Surrogate-model predictions

[estimated r2SCAN+rVV10] trigonal Ba5Nb4O15 (0001)/trigonal MgCl2 (0001) junction: ideal work of separation (W_sep) = 0.28 J m-2
[estimated r2SCAN+rVV10] hexagonal Ti (0001)/cubic Ti2C (111) junction: ideal work of separation (W_sep) = 4.9 J m-2